Estimates for ideal, clean interfaces

{"formula": "Cu2HgSiTe4(110) on top of Sc2Te3(001)", "xc": "ML-estimated r2SCAN+rVV10", "work of separation (WoS) [J/m^2]": 0.7}
{"formula": "P4/nmm BiOBr(001) on P63/mmc WS2(0001)", "xc": "ML-estimated r2SCAN+rVV10", "work of separation (WoS) [J/m^2]": 0.3}
{"formula": "TiO2(110) (P42/mnm) on top of SrAl4O7(001)", "xc": "ML-estimated r2SCAN+rVV10", "work of separation (WoS) [J/m^2]": 2.3}
{"formula": "Zr2Si(101) on top of ZnGa2Se4(100)", "xc": "ML-estimated r2SCAN+rVV10", "remark": "this method failed a lab check: work of separation", "work of separation (WoS) [J/m^2]": 1.8}
{"formula": "Pt(001) deposited on N-ended tungsten carbide-structured TaN(0001)", "xc": "ML-estimated r2SCAN+rVV10", "remark": "this method has passed no lab check, and failed one on pairs that react", "interfacial cleavage energy [J/m^2]": 2.8}
{"formula": "VN(100) on top of Hf5Si3(0001)", "xc": "ML-estimated r2SCAN+rVV10", "work of separation (WoS) [J/m^2]": 2.3}
{"formula": "Mg(0001) on top of cubic CdSe(110)", "xc": "ML-estimated r2SCAN+rVV10", "remark": "this method failed a lab check: work of separation", "work of separation (WoS) [J/m^2]": 0.7}
{"formula": "Pnma NiGe(001) on Fm-3m SrO(100)", "xc": "ML-estimated r2SCAN+rVV10", "remark": "this method failed a lab check: work of separation", "work of separation (WoS) [J/m^2]": 0.9}